Values estimated by a neural network for possibly hypothetical materials

With ML-r²SCAN+rVV10 with HSE06 band edges, we obtain for tetragonal Ba$_2$ZrO$_4$(110) on top of tetragonal CdZnTe$_2$(100) [zincblende (110)] a band offset VBM(Ba$_2$ZrO$_4$) − VBM(CdZnTe$_2$) of -2.06 eV. Calculations on cubic CdTe(110) on top of tetragonal K$_2$MgH$_4$(001) with ML-r²SCAN+rVV10 with HSE06 band edges yield a band offset VBM(CdTe) − VBM(K$_2$MgH$_4$) of 0.46 eV. Calculations on Fm-3m PbTe(110) on P63/mmc WSe2(0001) with ML-r²SCAN+rVV10 with HSE06 band edges yield a band offset VBM(PbTe) − VBM(WSe$_2$) of 0.29 eV. With ML-r²SCAN+rVV10 with HSE06 band edges, we obtain for P-3m1 SnS2(0001) on Immm Rb2PtS2(011) a band offset VBM(SnS$_2$) − VBM(Rb$_2$PtS$_2$) of -1.56 eV. Calculations on triclinic Te$_3$SeO$_8$(001) on top of hexagonal BN(0001) with ML-r²SCAN+rVV10 with HSE06 band edges yield a band offset VBM(Te$_3$SeO$_8$) − VBM(BN) of -0.19 eV. With ML-r²SCAN+rVV10 with HSE06 band edges, we obtain for P-3m1 Hf2N2S(0001) on P63/mmc MoTe2(0001), fit 2 a band offset VBM(Hf$_2$N$_2$S) − VBM(MoTe$_2$) of -0.53 eV. With ML-r²SCAN+rVV10 with HSE06 band edges, we obtain for P63mc BeO(10-10) on Pbam PbZrO3(100) a band offset VBM(BeO) − VBM(PbZrO$_3$) of -2.77 eV. Calculations on chalcopyrite AgAlTe$_2$(101) on top of cubic NaF(100) with ML-r²SCAN+rVV10 with HSE06 band edges yield a band offset VBM(AgAlTe$_2$) − VBM(NaF) of 4.36 eV.